# Surrogate-model predictions for possibly hypothetical materials (not first-principles results)

Within ML-r²SCAN, Pd5LaAl in P4/mmm is found to have a small-sphere absorption in water over the 400–700 nm range of 13 μm²/μm³.
Y4AuBi2Sb2 in C2/m was studied in ML-r2SCAN+rVV10, where its small-sphere absorption in water over the 400–700 nm range equals 12 μm²/μm³.
Within ML-r²SCAN, Nb15Mo4Rh5W16 in P-3m1 is found to have a small-sphere absorption in water over the 400–700 nm range of 10 μm²/μm³.
BaHfAgGa$_{2}$ in Amm2, no. 38 was studied in ML-r²SCAN, where its small-sphere absorption in water over the 400–700 nm range equals 17 μm²/μm³.
Within ML-r²SCAN, WNi$_{3}$Co$_{4}$ in Pmmm, no. 47 is found to have a small-sphere absorption in water over the 400–700 nm range of 8.8 μm²/μm³.
Within ML-r²SCAN, Ca5GaSb3 in P63/mcm is found to have a small-sphere absorption in water over the 400–700 nm range of 13 μm²/μm³.
Within ML-r²SCAN, Ba2Ir4InGe3 in P-4m2 is found to have a small-sphere absorption in water over the 400–700 nm range of 18 μm²/μm³.
Within ML-r²SCAN, Zr$_{12}$GaSi$_{2}$Ni$_{6}$ in R$\bar{3}$m, no. 166 is found to have a small-sphere absorption in water over the 400–700 nm range of 14 μm²/μm³.
Hf$_{6}$Al$_{7}$Si$_{16}$ in I4/mmm, no. 139 was studied in ML-r²SCAN, where its small-sphere absorption in water over the 400–700 nm range equals 9 μm²/μm³.
Within ML-r²SCAN, RhBi2 in P21/c is found to have a small-sphere absorption in water over the 400–700 nm range of 8.9 μm²/μm³.
GdMgZrGeAu$_{4}$ in R$\bar{3}$m, no. 166 was studied in ML-r²SCAN, where its small-sphere absorption in water over the 400–700 nm range equals 16 μm²/μm³.
Within ML-r²SCAN, Ti2W2Cu in I4/mmm is found to have a small-sphere absorption in water over the 400–700 nm range of 11 μm²/μm³.
Ni$_{4}$Ag$_{3}$Zn$_{2}$ in C2/m, no. 12 was studied in ML-r²SCAN, where its small-sphere absorption in water over the 400–700 nm range equals 20 μm²/μm³.
Within ML-r²SCAN, Y$_{3}$Rh$_{2}$Si$_{4}$ in C2/m, no. 12 is found to have a small-sphere absorption in water over the 400–700 nm range of 17 μm²/μm³.
Within ML-r²SCAN, SrPd$_{2}$Cd$_{5}$ in Immm, no. 71 is found to have a small-sphere absorption in water over the 400–700 nm range of 29 μm²/μm³.
Ca$_{2}$Pt$_{2}$In in Cmmm, no. 65 was studied in ML-r²SCAN, where its small-sphere absorption in water over the 400–700 nm range equals 24 μm²/μm³.
Ti6Ga5Pd4Pt6 in P1 was studied in ML-r²SCAN, where its small-sphere absorption in water over the 400–700 nm range equals 11 μm²/μm³.
Within ML-r²SCAN, Pt7SnGe2 in I4/mmm is found to have a small-sphere absorption in water over the 400–700 nm range of 15 μm²/μm³.
Within ML-r²SCAN, Na$_{2}$IrN in Cmcm, no. 63 is found to have a small-sphere absorption in water over the 400–700 nm range of 28 μm²/μm³.
Within ML-r²SCAN, GaRu$_{2}$PtC in P4/mmm, no. 123 is found to have a small-sphere absorption in water over the 400–700 nm range of 11 μm²/μm³.
Within ML-r²SCAN, La$_{2}$NaPt$_{3}$Al$_{4}$ in P$\bar{4}$m2, no. 115 is found to have a small-sphere absorption in water over the 400–700 nm range of 27 μm²/μm³.
Within ML-r²SCAN, Ti$_{3}$Ni$_{2}$As$_{5}$Ir$_{7}$ in C2/m, no. 12 is found to have a small-sphere absorption in water over the 400–700 nm range of 10 μm²/μm³.
Within ML-r²SCAN, Bi$_{2}$Ag$_{3}$MgSe$_{6}$ in C2/m, no. 12 is found to have a small-sphere absorption in water over the 400–700 nm range of 7.3 μm²/μm³.
Ca$_{4}$TiGeSe$_{4}$ in P4/mmm, no. 123 was studied in ML-r²SCAN, where its small-sphere absorption in water over the 400–700 nm range equals 11 μm²/μm³.